monoclinic strontium lanthanum indium sulfide SrLaInS$_{4}$ [P2$_{1}$] by ML-r2SCAN+rVV10 => mean lattice thermal conductivity with one isotope of each element at 300 K by the Boltzmann equation in r2SCAN 1.03 W/(m K)
rhombohedral Ba$_{4}$SrSiSe$_{7}$ [R3m], at T = 300 K by ML-r2SCAN+rVV10 => isotopically pure lattice thermal conductivity 0.84 W/(m K)
Ra2BiAlO6 [Fm-3m], at 300 K by ML-r²SCAN => isotopically pure lattice thermal conductivity 5.0 W/(m K)
triclinic YTa$_{2}$Ga$_{2}$BiH$_{2}$O$_{10}$ [P$\bar{1}$], temperature: 300 by ML-r²SCAN => mean lattice thermal conductivity with one isotope of each element at 300 K by the Boltzmann equation in r2SCAN 2.51 W/(m K)
Sn3O2Br2 [P1], at 300 K by ML-r²SCAN => isotopically pure lattice thermal conductivity 0.98 W/(m K)
triclinic Ba$_{2}$Sr$_{2}$Ta$_{2}$GaFeO$_{12}$ [P$\bar{1}$], at T = 300 K by ML-r2SCAN+U => isotopically pure lattice thermal conductivity 3.5 W/(m K)
tetragonal barium chloride BaCl$_{2}$ [P$\bar{4}$m2], temperature: 300 by ML-r2SCAN+rVV10 => mean lattice thermal conductivity with one isotope of each element at 300 K by the Boltzmann equation in r2SCAN 1.84 W/(m K)
tetragonal TiGe$_{4}$O$_{10}$ [P4$_{2}$/mnm], temperature: 300 by ML-r²SCAN => mean lattice thermal conductivity with one isotope of each element at 300 K by the Boltzmann equation in r2SCAN 22.1 W/(m K)
tetragonal cadmium calcium selenide CdCaSe$_{2}$ [P$\bar{4}$m2], at T = 300 K by ML-r2SCAN+rVV10 => isotopically pure lattice thermal conductivity 3.21 W/(m K)
orthorhombic strontium uranium zirconium sulfide SrUZrS$_{6}$ [Cmmm] by ML-r²SCAN => mean lattice thermal conductivity with one isotope of each element at 300 K by the Boltzmann equation in r2SCAN 2.37 W/(m K)
monoclinic NaBaSbS$_{3}$ [P2$_{1}$/c] by ML-r2SCAN+rVV10 => mean lattice thermal conductivity with one isotope of each element at 300 K by the Boltzmann equation in r2SCAN 0.97 W/(m K)
orthorhombic LaY$_{6}$ScS$_{6}$O$_{6}$ [Amm2], at T = 300 K by ML-r²SCAN => isotopically pure lattice thermal conductivity 4.6 W/(m K)
orthorhombic samarium scandium sulfide SmScS$_{3}$ [Pnma], at T = 300 K by ML-r²SCAN => isotopically pure lattice thermal conductivity 2.32 W/(m K)
Ca3Zn2Cr6CuO24 [P21], at 300 K by ML-r²SCAN => isotopically pure lattice thermal conductivity 1.16 W/(m K)
triclinic ZnIn$_{3}$AsTe$_{4}$ [P1] by ML-r²SCAN => mean lattice thermal conductivity with one isotope of each element at 300 K by the Boltzmann equation in r2SCAN 4.2 W/(m K)
triclinic barium magnesium vanadium fluoride BaMgVF$_{6}$ [P1], at T = 300 K by ML-r2SCAN+U => isotopically pure lattice thermal conductivity 1.50 W/(m K)
La2OS2 [Pnma], at 300 K by ML-r²SCAN => isotopically pure lattice thermal conductivity 2.95 W/(m K)
LaYAs2O8 [P-1], at 300 K by ML-r²SCAN => isotopically pure lattice thermal conductivity 2.68 W/(m K)
monoclinic Ac$_{3}$Sn$_{3}$Sb$_{3}$W$_{2}$O$_{24}$ [C2/c], at T = 300 K by ML-r²SCAN => isotopically pure lattice thermal conductivity 3.22 W/(m K)
orthorhombic barium aluminum sulfide Ba$_{2}$Al$_{2}$S$_{5}$ [Pbca] by ML-r²SCAN => mean lattice thermal conductivity with one isotope of each element at 300 K by the Boltzmann equation in r2SCAN 1.36 W/(m K)
Ca4SnO5 [P4/n], at 300 K by ML-r²SCAN => isotopically pure lattice thermal conductivity 4.8 W/(m K)
Li7AlSi4S12 [Cmcm] by ML-r²SCAN => mean lattice thermal conductivity with one isotope of each element at 300 K by the Boltzmann equation in r2SCAN 2.03 W/(m K)
triclinic barium hafnium nitride Ba$_{4}$HfN$_{4}$ [P$\bar{1}$] by ML-r²SCAN => mean lattice thermal conductivity with one isotope of each element at 300 K by the Boltzmann equation in r2SCAN 1.02 W/(m K)
orthorhombic LiBaBiUO$_{7}$ [Imma], temperature: 300 by ML-r²SCAN => mean lattice thermal conductivity with one isotope of each element at 300 K by the Boltzmann equation in r2SCAN 2.12 W/(m K)